Estimates, from a fitted model

For each compound: ML-estimated polycrystalline Poisson's ratio; ML-estimated formation enthalpy per atom [eV per atom]; ML-estimated thermal conductivity κ [W/mK]
DyAlCu 0.28, -0.46, 19.1
Dy1.2Ho1.8GaO6 0.29, -3.52, 3.66
LaGd2SbO7 0.28, -3.26, 1.47
iron carbide Fe3C2 0.28, 0.06, 14.5
Ag2B2Au 0.35, 0.17, 30.4
aluminum cobalt molybdenum nitride Al0.8Co6.32Mo0.792N0.088 0.29, -0.09, 17.6
Si2Bi2O7 0.23, -2.27, 2.25
gallium antimonide Ga2Sb 0.29, -0.08, 29.3
Ar0.94Ta0.06 0.25, -0.71, 2.61
intermetallic Cu2AuRh (Fm-3m, no. 225) 0.37, -0.02, 62
Eu3YInPd3Au2 0.33, -0.82, 16.2
titanium aluminum selenide Ti2AlSe (P6_3/mmc, no. 194) 0.25, -0.82, 17.8
Ag2S0.95Te0.05 0.42, -0.12, 0.271